Machine-learning estimates, not calculations

surrogate r²SCAN+rVV10 predicts that Pm-3m ScRh3(100) on Pm-3m BaSnO3(100) (remark: this method failed a lab check: work of separation) has a work of interfacial separation of 2.48 J m⁻². surrogate r²SCAN+rVV10 gives hexagonal niobium diselenide (0001)/orthorhombic lead zirconate (011) (remark: this method failed a lab check: work of separation) a work of interfacial separation of 0.35 J m⁻². surrogate r²SCAN+rVV10 gives R-3m Bi3Se4(0001) on P6/mmm YCu5(0001) a work of interfacial separation of 2.02 J m⁻². surrogate r²SCAN+rVV10 predicts that cubic lanthanum tristannide (111)/cubic trimolybdenum silicide (111) has a work of interfacial separation of 2.95 J m⁻². surrogate r²SCAN+rVV10 gives tetragonal Ta4N5(001)/cubic thallium hexachloroplatinate (100) (remark: this method failed a lab check: work of separation) a work of interfacial separation of 0.82 J m⁻². surrogate r²SCAN+rVV10 gives rock-salt lithium fluoride (100)/stannite silver zinc tin sulfide (001) a work of interfacial separation of 0.31 J m⁻². surrogate r²SCAN+rVV10 gives orthorhombic V2B3(010)/tetragonal CuBSe2(110) (remark: this method failed a lab check: work of separation) a work of interfacial separation of 2.59 J m⁻². surrogate r²SCAN+rVV10 predicts that Im-3m W(111) on R-3m PdCoO2(0001) has a work of interfacial separation of 5.51 J m⁻². surrogate r²SCAN+rVV10 gives hexagonal ruthenium(0001)/rhombohedral gallium fluoride (0001) (remark: this method failed a lab check: work of separation) a work of interfacial separation of 1.84 J m⁻². surrogate r²SCAN+rVV10 predicts that Pca21 ZrO2(100) on Pnma La2TiO5(100) has a work of interfacial separation of 1.89 J m⁻². surrogate r²SCAN+rVV10 predicts that tetragonal Y2BiO2(101)/rhombohedral magnesium titanate (01-12) (remark: this method failed a lab check: work of separation) has a work of interfacial separation of 1.41 J m⁻². surrogate r²SCAN+rVV10 predicts that orthorhombic molybdenum diphosphide (010)/orthorhombic Ge2ON2(010) (remark: this method failed a lab check: work of separation) has a work of interfacial separation of 2.36 J m⁻². surrogate r²SCAN+rVV10 gives cubic TiRu(110)/hexagonal Pd2Ge(10-10) a work of interfacial separation of 4.07 J m⁻². surrogate r²SCAN+rVV10 predicts that monoclinic Hf2Te(001)/hexagonal neodymium(0001) has a work of interfacial separation of 1.67 J m⁻². surrogate r²SCAN+rVV10 gives P63/mmc PtSn(10-11) on Pm-3m Ti3AlC(100) a work of interfacial separation of 3.76 J m⁻². surrogate r²SCAN+rVV10 predicts that B2 TiRe(111)/tetragonal copper dialuminide (101) has a work of interfacial separation of 5.02 J m⁻². surrogate r²SCAN+rVV10 gives I4/mcm Fe2B(001) on P63/mmc CrSb(0001) a work of interfacial separation of 3.61 J m⁻². surrogate r²SCAN+rVV10 gives orthorhombic chrome carbide (001)/cubic lanthanum monoselenide (100) a work of interfacial separation of 2.07 J m⁻². surrogate r²SCAN+rVV10 gives P4/mbm Hf3Ge2(100) on P63/mcm Ti5Si3(10-10) a work of interfacial separation of 3.62 J m⁻². surrogate r²SCAN+rVV10 predicts that orthorhombic Nb3B4(001)/bcc niobium(110) has a work of interfacial separation of 4.23 J m⁻². surrogate r²SCAN+rVV10 gives orthorhombic nickel monosilicide (111)/PbFCl-type barium hydride chloride (001) (remark: this method failed a lab check: work of separation) a work of interfacial separation of 0.66 J m⁻². surrogate r²SCAN+rVV10 predicts that orthorhombic BaAg2(121)/fcc copper(111) has a work of interfacial separation of 1.94 J m⁻². surrogate r²SCAN+rVV10 predicts that cubic thorium mononitride (100)/rock-salt sodium iodide (100) (remark: this method failed a lab check: work of separation) has a work of interfacial separation of 0.43 J m⁻². surrogate r²SCAN+rVV10 gives hexagonal Pt2Si3(0001)/tetragonal barium hydride iodide (001) (remark: this method failed a lab check: work of separation) a work of interfacial separation of 0.43 J m⁻².